{"formula": "(10-1) Ag18PdN6Se5O18 surface", "sg": "P1, no. 1", "case": "from the bulk band edges", "xc": "ML-HSE", "ionization potential [eV]": 5.89}
{"formula": "Y2Hf2O5Se2", "sg": "I4/mmm, no. 139", "case": "F dopant on an O site (FO), in the growth limit that most favours this defect", "xc": "ML-r2SCAN with HSE06 band edges", "remark": "further charges may be stable", "defect formation enthalpy with the Fermi energy at midgap [eV]": 0.44}
{"formula": "B3AsO6", "sg": "Pa-3, no. 205", "case": "temp. 300 K", "xc": "ML-r²SCAN", "kL (no isotope scattering) [W/mK]": 0.97}
{"formula": "Sr2La3Al4", "sg": "P2_1/c, no. 14", "xc": "ML-r²SCAN", "plasma energy ħω_p [eV]": 1.39}
{"formula": "Cr2TiN2", "sg": "C2/m, no. 12", "xc": "ML-r²SCAN", "estimated band gap [eV]": 0.00}
{"formula": "MnPt15Sc16O56", "sg": "R-3m, no. 166", "xc": "ML-r2SCAN+rVV10", "average lattice thermal conductivity κL at 300 K without isotope scattering (Boltzmann transport equation, r2SCAN) [W/mK]": 14.5}
{"formula": "Cu2Al2Te3S", "sg": "C2", "case": "V on Cu's site, in the growth that favours it most", "xc": "ML-r2SCAN+rVV10 with HSE06 band edges", "remark": "further charges may be stable", "defect formation enthalpy with the Fermi energy at midgap [eV]": 1.87}
{"formula": "(12-30) Ti5Ga5Bi3B2S25 surface", "sg": "P3, no. 143", "xc": "ML-r2SCAN+rVV10", "ionization potential [eV]": 6.04}
{"formula": "(010) Ca3CoNbO7 surface", "sg": "Aea2, no. 41", "xc": "ML-r²SCAN", "ionization potential [eV]": 5.41}
{"formula": "Ga2GeTe", "sg": "Pna2_1, no. 33", "xc": "ML-HSE", "estimated band gap [eV]": 1.08}
{"formula": "Li9Sc3Cu2I18Cl4", "sg": "C2", "xc": "ML-r2SCAN+U", "estimated band gap [eV]": 0.80}
{"formula": "BaSr3Ti4O12", "sg": "P4/mmm, no. 123", "case": "Ba and Sr on each other's sites, charge: 0", "xc": "ML-r²SCAN", "energy cost of swapping two nearby atoms [eV]": 0.07}
{"formula": "KYbP2O7", "sg": "P21/c", "xc": "ML-r²SCAN", "shear modulus G [GPa]": 29.1}
{"formula": "cubic NbC(100)/BaS2(101) [I4/mcm] interface", "xc": "ML-r2SCAN+rVV10 with HSE06 band edges", "remark": "this method failed a lab check", "barrier height ΦBn [eV]": 1.06}
{"formula": "(010) TaCuGe2PtRh surface", "sg": "Pmc2_1, no. 26", "xc": "ML-r²SCAN", "E_surf [J/m^2]": 1.56}
{"formula": "Rb3BaYZrSb4", "sg": "P1", "xc": "ML-r²SCAN", "electron effective mass [m₀]": 1.46}
{"formula": "(310) MoV12 surface", "sg": "Im-3, no. 204", "xc": "ML-r²SCAN", "E_vac − EF [eV]": 3.93}
{"formula": "non-crystalline Mo–Al–Ni–Zr (65 at.% Mo, 15 at.% Al, 13 at.% Ni and 7 at.% Zr)", "xc": "ML-r²SCAN", "remark": "a learned potential made the glass; the modulus is about 15% above a fully relaxed glass's", "Young's modulus of elasticity [GPa]": 154}
{"formula": "Ge–As–Te–Se glass (9 at.% Ge, 7 at.% As, 33 at.% Te and 51 at.% Se)", "xc": "an ML model of a learned potential", "density [g/cm^3]": 4.72}
{"formula": "HTaO3", "sg": "Pnma", "xc": "ML-r²SCAN", "electron effective mass [m₀]": 0.77}
{"formula": "CdSe", "sg": "I432, no. 211", "xc": "ML-r2SCAN+rVV10", "remark": "without LO-TO splitting", "highest Γ-point phonon frequency [cm⁻¹]": 192}
{"formula": "Na2TaNbO4", "sg": "P-3m1, no. 164", "xc": "ML-r²SCAN", "remark": "without LO-TO splitting", "highest Γ-point phonon frequency [cm⁻¹]": 692}
{"formula": "BaCeCl6", "sg": "Immm, no. 71", "xc": "ML-r2SCAN+rVV10", "electron effective mass [m₀]": 47}
{"formula": "amorphous Co64P17Zr16B3", "xc": "ML-r²SCAN", "remark": "a learned potential made the glass; the modulus is about 15% above a fully relaxed glass's", "Young's modulus of elasticity [GPa]": 156}